{"formula": "I4/mmm Cs2HgO2(101) on R-3 MgPdF6(01-12)", "xc": "ML-r²SCAN+rVV10 with HSE06 band edges", "valence band step from MgPdF₆ to Cs₂HgO₂ [eV]": 2.90}
{"formula": "tetragonal PuAgH₄BrCl", "sg": "P4₂/mcm, No. 132", "xc": "ML-r²SCAN+rVV10", "effective mass of electrons [m0]": 19.2}
{"formula": "PdTe2 on α-Ga2O3(11-20)", "xc": "ML-r²SCAN with HSE06 band edges", "remark": "this method failed a lab check", "barrier height ΦBn [eV]": 1.27}
{"formula": "crystalline Ru₃Rh/a-HfSiO₄ interface, with 7 O/nm² at the interface", "xc": "ML-r²SCAN", "remark": "a learned potential made the glass; this method failed a lab check", "effective work function (EWF) [eV]": 6.07}
{"formula": "SmAm4Se5", "sg": "R-3m", "xc": "ML-r²SCAN+rVV10", "elastic shear modulus [GPa]": 35.6}
{"formula": "P-421m BaTe3(100) on P-3m1 HfS2(0001)", "xc": "ML-r²SCAN+rVV10 with HSE06 band edges", "valence band step from HfS₂ to BaTe₃ [eV]": 0.92}
{"formula": "rhombohedral Sc₃Zr₅N₈", "sg": "R-3m, No. 166", "case": "neutral N-site vacancy, N-rich conditions", "xc": "ML-r²SCAN", "energy of formation [eV]": 3.92}
{"formula": "glassy Hf-Ti-Si-O (cation ratio Hf:Ti:Si = 79:11:10)", "xc": "ML-r²SCAN+rVV10", "remark": "a learned potential made the glass", "Young's modulus of elasticity [GPa]": 137}
{"formula": "trigonal Nb₃SBr₆Cl", "sg": "P3m1, No. 156", "xc": "ML-r²SCAN+rVV10", "effective mass of electrons [m0]": 3.1}
{"formula": "LaZn2O4", "sg": "C2/c", "xc": "ML-r²SCAN+U", "elastic shear modulus [GPa]": 36.2}
{"formula": "tetragonal AgMg₂AlSe₄", "sg": "I-42m, No. 121", "case": "substitutional Sb on the Se site", "xc": "ML-r²SCAN+rVV10 with HSE06 band edges", "remark": "further charges may be stable", "acceptor ionization energy (0/-) [eV]": 1.62}
{"formula": "interface of HgₓMg₁₋ₓS (x = 0.3125) with GaAs, (001) orientation, at the in-plane lattice constant of GaAs", "xc": "ML-HSE06 with spin–orbit coupling", "remark": "this method failed a lab check", "valence band step from GaAs to Hg₀.₃₁₂₅Mg₀.₆₈₇₅S [eV]": -1.61}
{"formula": "interface of HgₓMg₁₋ₓSe (x = 0.625) with InAs₁₋ₓSbₓ (x = 0.125), (001) orientation, at the in-plane lattice constant of InP", "xc": "ML-HSE06 with spin–orbit coupling", "remark": "this method failed a lab check", "conduction band step from Hg₀.₆₂₅Mg₀.₃₇₅Se to InAs₀.₈₇₅Sb₀.₁₂₅ [eV]": 0.10}
{"formula": "face-centered cubic Hf", "case": "dilute Ga impurity", "xc": "ML-r²SCAN", "heat of solution with respect to the pure elemental solute [eV]": -0.59}
{"formula": "triclinic CdSbAs₂WS₈", "sg": "P-1, No. 2", "xc": "ML-r²SCAN", "r2SCAN electronic dielectric constant": 8.00}
{"formula": "crystalline W3Nb on amorphous HfO2", "xc": "ML-r²SCAN", "remark": "a learned potential made the glass", "unrelaxed work of adhesion [J m⁻²]": 3.09}
{"formula": "monoclinic Ag₂SbTeS₄(11-1)", "sg": "C2/c, No. 15", "xc": "ML-r²SCAN", "surface energy γ [J m⁻²]": 0.23}
{"formula": "triclinic CaFe₂WSb(PO₄)₆", "sg": "P1, No. 1", "xc": "ML-r²SCAN+U", "high-frequency dielectric constant ε∞": 3.22}
{"formula": "cubic AgGe₇Te₇Au₇", "sg": "I-43m, No. 217", "xc": "ML-r²SCAN+rVV10", "plasma frequency [eV]": 1.94}
{"formula": "FrSrMn3Cl9", "sg": "P-31m", "xc": "ML-r²SCAN+U+rVV10", "E_f [eV atom⁻¹]": -1.98}
{"formula": "CaTa2CO2", "sg": "P-3m1", "xc": "ML-r²SCAN", "predicted bandgap energy [eV]": 0.00}
{"formula": "hexagonal InGa₅", "sg": "P6/mmm, No. 191", "xc": "ML-r²SCAN+rVV10", "predicted bandgap energy [eV]": 0.00}
{"formula": "glassy Si₀.₅₀₆B₀.₂₇C₀.₂₂₅:H (11 at.% H, 2.589 g/cc)", "xc": "ML-r²SCAN+rVV10", "remark": "a learned potential made the glass", "Young's modulus of elasticity [GPa]": 192}
{"formula": "Hg0.625Cd0.375Te/Cd0.5625Mg0.4375Se0.3125Te0.6875 on CdTe(001)", "xc": "ML-HSE06 with spin–orbit coupling", "remark": "this method failed a lab check", "conduction band step from Hg₀.₆₂₅Cd₀.₃₇₅Te to Cd₀.₅₆₂₅Mg₀.₄₃₇₅Se₀.₃₁₂₅Te₀.₆₈₇₅ [eV]": 0.92}
{"formula": "hexagonal Al₂N(10-12)", "sg": "P6₃/mmc, No. 194", "xc": "ML-r²SCAN", "vacuum work function [eV]": 3.91}
{"formula": "orthorhombic RbAuTe", "sg": "Pmma, No. 51", "xc": "ML-revTPSS", "predicted bandgap energy [eV]": 0.93}
{"formula": "orthorhombic Mg₂HgTe₃", "sg": "Imm2, No. 44", "xc": "ML-r²SCAN+rVV10", "remark": "without LO-TO splitting", "highest Γ-point phonon frequency [1/cm]": 264}
{"formula": "orthorhombic WNiPt", "sg": "Imm2, No. 44", "xc": "ML-r²SCAN", "bulk modulus [GPa]": 299}
{"formula": "monoclinic Cr₂GeSiN₄", "sg": "Pc, No. 7", "xc": "ML-r²SCAN+rVV10", "bulk modulus [GPa]": 198}
{"formula": "Zr₆FeAl₂/6H-SiC(000-1) Schottky junction", "xc": "ML-r²SCAN with HSE06 band edges", "remark": "this method failed a lab check", "barrier height ΦBn [eV]": 1.07}
{"formula": "TiS₂/1L SnS junction", "xc": "ML-r²SCAN+rVV10 with HSE06 band edges", "remark": "this method failed a lab check", "barrier height ΦBn [eV]": 1.89}
{"formula": "cubic In₄SbP₃(100)", "sg": "P-43m, No. 215", "xc": "ML-r²SCAN+rVV10", "ionisation energy [eV]": 5.02}